Values estimated by a neural network (not first-principles results)

Calculations on HfSm2S5 (Pnma) with ML-r2SCAN yield an energy separation to the next conduction band of 0.34 eV. Calculations on C12H8AgN2O4 (P21/c) with ML-r2SCAN yield an energy separation to the next conduction band of 0.00 eV. Calculations on TcSO6F (P2_1/c) with ML-r²SCAN+rVV10 yield an energy separation to the next conduction band of 0.00 eV. Calculations on O5H5BrClN (Pca2_1) with ML-r²SCAN+rVV10 yield an energy separation to the next conduction band of 0.01 eV. With ML-r2SCAN, we obtain for Zn6Mg5Na6Se6S8 (Ibam) an energy separation to the next conduction band of 0.66 eV. Calculations on U2O11P2 (Pnma) with ML-r2SCAN yield an energy separation to the next conduction band of 0.00 eV. With ML-r2SCAN, we obtain for MgCaBaTe3 (R3m) an energy separation to the next conduction band of 0.89 eV. Calculations on MgCa2BaS4 (Cmcm) with ML-r2SCAN yield an energy separation to the next conduction band of 0.28 eV.